Neural-network predictions for known or invented materials (not first-principles results)

We ran ML-DFT-r2SCAN on Mn2BiSb (space group P-6m2) (remark: without LO-TO splitting) and found that its highest zone-center phonon frequency is 199 cm⁻¹.

When intermetallic YFe2 (space group P6/mmm, No. 191) is calculated with ML-DFT-r2SCAN (remark: without LO-TO splitting), the highest zone-center phonon frequency is 247 cm⁻¹.

We ran ML-DFT-r2SCAN on CoPt2BSe8 (space group Immm, No. 71) (remark: without LO-TO splitting) and found that its highest zone-center phonon frequency is 576 cm⁻¹.

We ran ML-DFT-r2SCAN on Ag3MnO6 (silver manganese oxide) (space group R3, No. 146) (remark: without LO-TO splitting) and found that its highest zone-center phonon frequency is 570 cm⁻¹.

We ran ML-DFT-r2SCAN on Ba3IrO5 (barium iridium oxide) (space group Immm, No. 71) (remark: without LO-TO splitting) and found that its highest zone-center phonon frequency is 674 cm⁻¹.

When Ra2ZrSe4 (radium zirconium selenide) (space group I4/mmm, No. 139) is calculated with ML-r2SCAN+rVV10 (remark: without LO-TO splitting), the highest zone-center phonon frequency is 227 cm⁻¹.

We ran ML-DFT-r2SCAN on Ba3Sc4S9 (barium scandium sulfide) (space group R-3, No. 148) (remark: without LO-TO splitting) and found that its highest zone-center phonon frequency is 385 cm⁻¹.

We ran ML-DFT-r2SCAN on intermetallic Ti4Pt7Ga6 (space group P6_3, No. 173) (remark: without LO-TO splitting) and found that its highest zone-center phonon frequency is 276 cm⁻¹.

We ran ML-r2SCAN+rVV10 on CsNa(SH)2 (space group I4/m) (remark: without LO-TO splitting) and found that its highest zone-center phonon frequency is 2582 cm⁻¹.

We ran ML-r2SCAN+rVV10 on Th4CrBi3Se12 (thorium chromium bismuth selenide) (space group P1, No. 1) (remark: without LO-TO splitting) and found that its highest zone-center phonon frequency is 228 cm⁻¹.

We ran ML-DFT-r2SCAN on Mg4Ba4Si3Ge (space group P4/nmm, No. 129) (remark: without LO-TO splitting) and found that its highest zone-center phonon frequency is 298 cm⁻¹.

When RbLaMo2O8 (rubidium lanthanum molybdenum oxide) (space group P4/nnc, No. 126) is calculated with ML-r2SCANh (remark: without LO-TO splitting), the highest zone-center phonon frequency is 958 cm⁻¹.

We ran ML-DFT-r2SCAN on FeNp2O5 (iron neptunium oxide) (space group C2/c, No. 15) (remark: without LO-TO splitting) and found that its highest zone-center phonon frequency is 619 cm⁻¹.

When ZnDy3GeS7 (space group P6_3, No. 173) is calculated with ML-DFT-r2SCAN (remark: without LO-TO splitting), the highest zone-center phonon frequency is 407 cm⁻¹.

When Sr2Ag2ZrS5 (space group C2/m) is calculated with ML-DFT-r2SCAN (remark: without LO-TO splitting), the highest zone-center phonon frequency is 317 cm⁻¹.

When Ba5Si2N7 (space group P-42m, No. 111) is calculated with ML-DFT-r2SCAN (remark: without LO-TO splitting), the highest zone-center phonon frequency is 1028 cm⁻¹.

When Sr2Al2IrO7 (strontium aluminum iridium oxide) (space group P2_1, No. 4) is calculated with ML-DFT-r2SCAN (remark: without LO-TO splitting), the highest zone-center phonon frequency is 858 cm⁻¹.

We ran ML-r2SCANh on SrCd3O4 (space group Cmmm) (remark: without LO-TO splitting) and found that its highest zone-center phonon frequency is 464 cm⁻¹.

We ran ML-r2SCAN+rVV10 on In3Al3ScBrO10 (space group Cc, No. 9) (remark: without LO-TO splitting) and found that its highest zone-center phonon frequency is 794 cm⁻¹.

When Ba2InSbO6 (space group C2/m) is calculated with ML-r2SCAN+U (remark: without LO-TO splitting), the highest zone-center phonon frequency is 761 cm⁻¹.

We ran ML-DFT-r2SCAN on Zn3NiTh2O9 (zinc nickel thorium oxide) (space group P3c1, No. 158) (remark: without LO-TO splitting) and found that its highest zone-center phonon frequency is 686 cm⁻¹.

When RbCr5Se8 (space group C2/m) is calculated with ML-DFT-r2SCAN (remark: without LO-TO splitting), the highest zone-center phonon frequency is 293 cm⁻¹.

When PtCu2F8 (space group P-1) is calculated with ML-r2SCAN+rVV10 (remark: without LO-TO splitting), the highest zone-center phonon frequency is 629 cm⁻¹.

We ran ML-r2SCAN+U on NiMn2TiO6 (space group P-6) (remark: without LO-TO splitting) and found that its highest zone-center phonon frequency is 698 cm⁻¹.

We ran ML-r2SCAN+rVV10 on HgAl2Te4 (mercury aluminum telluride) (space group Pmn2_1, No. 31) (remark: without LO-TO splitting) and found that its highest zone-center phonon frequency is 353 cm⁻¹.

We ran ML-r2SCAN+rVV10 on BeI2 (beryllium iodide) (space group P6_3mc, No. 186) (remark: without LO-TO splitting) and found that its highest zone-center phonon frequency is 511 cm⁻¹.

We ran ML-r2SCAN+U+rVV10 on MoP2F5 (space group Immm, No. 71) (remark: without LO-TO splitting) and found that its highest zone-center phonon frequency is 791 cm⁻¹.

We ran ML-DFT-r2SCAN on CsLuF4 (cesium lutetium fluoride) (space group Pnma, No. 62) (remark: without LO-TO splitting) and found that its highest zone-center phonon frequency is 480 cm⁻¹.

When NiF3 (space group R-3) is calculated with ML-r2SCAN+U (remark: without LO-TO splitting), the highest zone-center phonon frequency is 609 cm⁻¹.

When CsInO2 (space group P63/mmc) is calculated with ML-r2SCAN0 (remark: without LO-TO splitting), the highest zone-center phonon frequency is 534 cm⁻¹.

We ran ML-r2SCAN+rVV10 on K2Be5As4 (potassium beryllium arsenide) (space group Cmcm, No. 63) (remark: without LO-TO splitting) and found that its highest zone-center phonon frequency is 634 cm⁻¹.

When K2MnO3 (potassium manganese oxide) (space group Cmcm, No. 63) is calculated with ML-DFT-r2SCAN (remark: without LO-TO splitting), the highest zone-center phonon frequency is 765 cm⁻¹.